CdGaPS in R3m, No. 160, Si-for-Ga substitution | ML-DD-RSH-CAM (remark: further charges may be stable) | transition level above valence band (+1/0) 2.41 eV
monolayer MoSi2N4 on Ni(111) | ML-r2SCAN+rVV10 | unrelaxed work of separation 0.52 J/m²